Machine-learning estimates, not calculations

Within ML-predicted r2SCAN+rVV10, the hexagonal Mg(10-10)/tetragonal CuInS2(101) interface (remark: this method failed a lab check: work of separation) is found to have a work of separation of 1.4 J/m².
the tetragonal CuGaSe2(103)/rhombohedral InF3(01-12) interface was studied in ML-predicted r2SCAN+rVV10, where its work of separation equals 0.8 J/m².
Within ML-predicted r2SCAN+rVV10, Pbca HfO2(001) on Fm-3m RbI(100) is found to have a work of separation of 0.5 J/m².
Within ML-predicted r2SCAN+rVV10, the hexagonal WC(10-10)/cubic LaN(100) interface (remark: this method failed a lab check: work of separation) is found to have a work of separation of 1.8 J/m².